Ag alloyed with Br (T = 750 K)
functional: ML-r²SCAN
ΔG_seg at grain boundaries: -0.5 eV